# Neural-network predictions for real and hypothetical materials (not first-principles results)

1. Ti₂MoRh (P4/mmm, #123): ML-DFT (r2SCAN) modulus of rigidity (G) 68 GPa